trigonal ZrHfSeS2O (0001) in P-3m1, no. 164 was studied in ML-r2SCAN+D4, where its ionization potential equals 6.6 eV. orthorhombic AlGeBO5 (111) in Pnnm, no. 58 was studied in ML-r2SCAN meta-GGA, where its ionization potential equals 7.5 eV. orthorhombic Ba2OBr2 (010) in Ibam, no. 72 was studied in ML-r2SCAN meta-GGA, where its ionization potential equals 5.2 eV. The (010) surface of NaAgGeSeS2 in Cc was studied in ML-r2SCAN+rVV10, where its ionization potential equals 5.6 eV. Within ML-r2SCAN meta-GGA, triclinic CrTl2CO2F6 (01-2) in P-1, no. 2 is found to have an ionization potential of 7.2 eV. monoclinic LaSbO4 (100) in P2_1/c, no. 14 was studied in ML-r2SCAN meta-GGA, where its ionization potential equals 6.0 eV. Within ML-r2SCAN+rVV10, the (001) surface of Mg2Ag2N2IBr in Pbca is found to have an ionization potential of 5.4 eV. Within ML-r2SCAN+rVV10, monoclinic Be3Mg3Ba3Cs10Te14 (11-1) in P2/c, no. 13 is found to have an ionization potential of 3.8 eV. Within ML-r2SCAN+rVV10, orthorhombic BaSr2Sb2 (130) in Ibam, no. 72 is found to have an ionization potential of 3.1 eV. The (010) surface of MnAsS3 in Cc was studied in ML-r2SCAN+rVV10, where its ionization potential equals 5.6 eV. tetragonal NiCs3Br5 (100) in P4/mbm, no. 127 was studied in ML-r2SCAN+rVV10, where its ionization potential equals 5.5 eV. rhombohedral In7YO12 (11-20) in R3, no. 146 was studied in ML-r2SCAN meta-GGA, where its ionization potential equals 6.1 eV. Within ML-r2SCAN+rVV10, rhombohedral PbZnB2O6 (10-11) in R-3, no. 148 is found to have an ionization potential of 7.3 eV. tetragonal AlIn3S6 (100) in I4_1/amd, no. 141 was studied in ML-r2SCAN+rVV10, where its ionization potential equals 6.3 eV. Within ML-r2SCAN+rVV10, triclinic C30H10Se2F10S12 (001) in P-1, no. 2 is found to have an ionization potential of 4.9 eV. Within ML-r2SCAN meta-GGA, the (102) surface of Ra2Sc2(B2O5)(BO3)2 in P-1 is found to have an ionization potential of 5.4 eV. tetragonal CoFeCu2Se4 (102) in I-42m, no. 121 was studied in ML-r2SCAN meta-GGA, where its ionization potential equals 5.4 eV. Within ML-r2SCAN meta-GGA, the (100) surface of Ca2MgP2 in Cmc21 is found to have an ionization potential of 4.1 eV. Within ML-r2SCAN+rVV10, cubic KCl (100) in Fm-3m, no. 225 is found to have an ionization potential of 6.6 eV. triclinic WTl2O4 (01-1) in P-1, no. 2 was studied in ML-r2SCAN+rVV10, where its ionization potential equals 5.7 eV. trigonal Ga2Mo8O11 (0001) in P-3m1, no. 164 was studied in ML-r2SCAN meta-GGA, where its ionization potential equals 5.4 eV. orthorhombic GaBaBO4 (011) in I2_12_12_1, no. 24 was studied in ML-r2SCAN meta-GGA, where its ionization potential equals 4.9 eV. Within ML-r2SCAN+U, the (111) surface of Zn5O2(VO4)2 in P-1 is found to have an ionization potential of 6.9 eV. orthorhombic WOCl2 (010) in Imm2, no. 44 was studied in ML-r2SCAN+rVV10, where its ionization potential equals 5.8 eV. The (110) surface of Na7O(O2)(PO4) in P213 was studied in ML-r2SCAN+U, where its ionization potential equals 3.3 eV. triclinic Ba5TeAs2S (10-1) in P-1, no. 2 was studied in ML-r2SCAN+rVV10, where its ionization potential equals 3.1 eV. Within ML-r2SCAN meta-GGA, the (001) surface of TlGaSi3O8 in P-1 is found to have an ionization potential of 6.7 eV. monoclinic NaH2TaO4 (101) in C2/m, no. 12 was studied in ML-r2SCAN meta-GGA, where its ionization potential equals 6.7 eV. rhombohedral CrMg2La3S8 (01-12) in R-3m, no. 166 was studied in ML-r2SCAN meta-GGA, where its ionization potential equals 5.4 eV. Within ML-r2SCAN meta-GGA, rhombohedral Zn2Lu3CsO7 (0001) in R3m, no. 160 is found to have an ionization potential of 2.3 eV. Within ML-r2SCAN meta-GGA, triclinic LaY3Te4Rh4 (01-1) in P1, no. 1 is found to have an ionization potential of 3.6 eV. The (210) surface of Al4CaO7 in Pmn21 was studied in ML-r2SCAN meta-GGA, where its ionization potential equals 6.7 eV.